Estimates for ideal, clean interfaces

When a TiIr3 (100) (Pm-3m)/PtAs2 (100) (Pa-3) stack is calculated with ML-r2SCAN+rVV10 (remark: this method failed a lab check: work of separation), the work per unit area to separate the interface into two free surfaces is 3.51 J m⁻².